Estimates, from a fitted model

# ML-estimated fundamental band gap [electron volts]; ML-estimated heat of formation [eV/atom]; ML-estimated thermal conductivity [W/(m K)]; ML-estimated Young modulus [GPa]
GaTmS3 is 2.86, -1.62, 1.96, 70
BaZrO0.24S2.76 is 1.95, -2.22, 1.33, 92
GaAs0.95N0.05 is 1.21, -0.39, 14.0, 113
lanthanum gadolinium aluminum oxide La4GdAl3O12 is 6.24, -3.76, 3.51, 225
TiGe2O4 is 1.77, -2.15, 2.40, 85
Ge0.08Pb0.92Se is 0.23, -0.48, 1.28, 65
Cd5Bi0.4Sb3.6S is 0.47, -0.17, 1.10, 45.9
BaGe0.1Ru0.9O3 is 0.37, -2.12, 1.54, 120